Surrogate-model predictions

We ran surrogate r2SCAN+rVV10 on Fm-3m NdSe(100) on Fm-3m ThSe(100) and found that its W_sep is 1.45 J/m².